Machine-learning estimates, not calculations

{"formula": "HfO₂ (hafnium(IV) oxide)", "sg": "#29", "case": "pair made of an interstitial Cr atom and a Zr atom occupying a Hf lattice site", "xc": "ML-HSE", "binding energy E_b (energy released on pairing) for (Zr_Hf–Crᵢ)′ from Zr_Hf× + Crᵢ′ [eV]": 0.16}
{"formula": "zinc-blende GaAs", "sg": "F-43m", "case": "F on As's site next to N on As's site", "xc": "ML-HSE", "binding energy E_b (energy released on pairing) for (F_As–N_As)•• from F_As•• + N_As× [eV]": 0.31}
{"formula": "wurtzite aluminium nitride", "case": "pair made of a Zn atom occupying an Al lattice site and a Fe atom occupying an Al lattice site", "xc": "ML-predicted HSE", "binding energy E_b (energy released on pairing) for (Fe_Al–Zn_Al)• from Fe_Al• + Zn_Al× [eV]": 0.16}
{"formula": "2H-WS2", "sg": "P63/mmc", "case": "Cl on S's site next to Hf on W's site", "xc": "ML-predicted HSE", "binding energy E_b (energy released on pairing) for (Cl_S–Hf_W)× from Cl_S• + Hf_W′ [eV]": 1.06}
{"formula": "C", "sg": "Fd-3m", "case": "Se on C's site next to a vacancy of C", "xc": "ML-estimated HSE", "binding energy E_b (energy released on pairing) for (Se_C–V_C)′ from Se_C× + V_C′ [eV]": 9.22}
{"formula": "rutile SnO2", "sg": "P42/mnm", "case": "I on O's site next to interstitial H", "xc": "estimated HSE", "binding energy E_b (energy released on pairing) for Fermi level at the valence band maximum [eV]": -0.82}
{"formula": "monoclinic ZrO2", "sg": "P21/c", "case": "Ba on Zr's site next to interstitial K", "xc": "surrogate HSE", "binding energy E_b (energy released on pairing) for (Ba_Zr–Kᵢ)• from Ba_Zr× + Kᵢ• [eV]": 0.45}
{"formula": "wurtzite ZnO", "sg": "P63mc", "case": "interstitial Li next to interstitial Li", "xc": "ML-HSE", "binding energy E_b (energy released on pairing) for (Liᵢ–Liᵢ)•• from Liᵢ• + Liᵢ• [eV]": -0.32}
{"formula": "ordered Hf₀.₅Zr₀.₅O₂", "sg": "#7", "case": "pair made of an interstitial N atom and a Sc atom occupying a Hf lattice site, an ordered alloy", "xc": "ML-predicted HSE", "binding energy E_b (energy released on pairing) for neutral defects [eV]": 2.26}
{"formula": "zincblende indium monophosphide", "case": "pair made of a N atom occupying a P lattice site and a Mn atom occupying an In lattice site", "xc": "estimated HSE", "binding energy E_b (energy released on pairing) for Fermi level at the valence band maximum [eV]": 0.09}
{"formula": "monoclinic gallium sesquioxide", "case": "pair made of the Ga vacancy and a Sb atom occupying a Ga lattice site", "xc": "ML-predicted HSE", "binding energy E_b (energy released on pairing) for (Sb_Ga–V_Ga)•• from Sb_Ga•• + V_Ga× [eV]": 0.84}
{"formula": "zincblende Si₀.₅Ge₀.₅", "case": "pair made of a Si self-interstitial and a B atom occupying a Si lattice site, an ordered alloy", "xc": "estimated HSE", "binding energy E_b (energy released on pairing) for (B_Si–Siᵢ)• from B_Si′ + Siᵢ•• [eV]": 1.31}
{"formula": "4H-carborundum", "case": "pair made of an In atom occupying a C lattice site and an As atom occupying a Si lattice site", "xc": "estimated HSE", "binding energy E_b (energy released on pairing) for neutral defects [eV]": 2.61}
{"formula": "rhombohedral perovskite lanthanum aluminium oxide", "case": "pair made of the La vacancy and a Fe atom occupying a La lattice site", "xc": "ML-HSE", "binding energy E_b (energy released on pairing) for (Fe_La–V_La)× from Fe_La• + V_La′ [eV]": 0.85}
{"formula": "diamond cubic elemental silicon", "sg": "#227", "case": "pair made of an interstitial Cu atom and a substitutional vanadium dopant", "xc": "estimated HSE", "binding energy E_b (energy released on pairing) for (vanadium_Si–Cuᵢ)• from vanadium_Si× + Cuᵢ• [eV]": 0.45}
{"formula": "sinoite (disilicon dinitride oxide)", "case": "pair made of a B atom occupying a Si lattice site and an Ag atom occupying a Si lattice site", "xc": "ML-HSE", "binding energy E_b (energy released on pairing) for neutral defects [eV]": 1.21}
{"formula": "hexagonal lanthanum sesquioxide", "sg": "#164", "case": "pair made of a Sn atom occupying a La lattice site and a C atom occupying an O lattice site", "xc": "surrogate HSE", "binding energy E_b (energy released on pairing) for (C_O–Sn_La)••••• from C_O•••• + Sn_La• [eV]": 1.19}
{"formula": "corundum (aluminum(III) oxide)", "case": "pair made of a S atom occupying an O lattice site and a N atom occupying an O lattice site", "xc": "ML-predicted HSE", "binding energy E_b (energy released on pairing) for (N_O–S_O)••••• from N_O••• + S_O•• [eV]": 0.34}
{"formula": "wurtzite GaN", "sg": "P63mc", "case": "P on Ga's site next to interstitial Li", "xc": "ML-predicted HSE", "binding energy E_b (energy released on pairing) for (P_Ga–Liᵢ)••• from P_Ga•• + Liᵢ• [eV]": -0.9}
{"formula": "BN (boron nitride)", "sg": "#216", "case": "pair made of a Sn atom occupying a B lattice site and a P atom occupying a N lattice site", "xc": "ML-estimated HSE", "binding energy E_b (energy released on pairing) for (P_N–Sn_B)′ from P_N× + Sn_B′ [eV]": 0.7}
{"formula": "2H-MoS2", "sg": "P63/mmc", "case": "Al on Mo's site next to interstitial H", "xc": "ML-HSE", "binding energy E_b (energy released on pairing) for neutral defects [eV]": 1.78}
{"formula": "hafnon (hafnium(IV) silicate)", "case": "pair made of a Zn atom occupying a Si lattice site and a Cl atom occupying an O lattice site", "xc": "surrogate HSE", "binding energy E_b (energy released on pairing) for (Cl_O–Zn_Si)′′′ from Cl_O′ + Zn_Si′′ [eV]": -0.01}
{"formula": "wurtzite beryllium monoxide", "sg": "#186", "case": "pair made of the O vacancy and an In atom occupying a Be lattice site", "xc": "ML-estimated HSE", "binding energy E_b (energy released on pairing) for (In_Be–V_O)′′ from In_Be′ + V_O′ [eV]": 4.58}
{"formula": "bixbyite In2O3", "sg": "Ia-3", "case": "F on O's site next to Na on In's site", "xc": "estimated HSE", "binding energy E_b (energy released on pairing) for (F_O–Na_In)•• from F_O• + Na_In• [eV]": 0.44}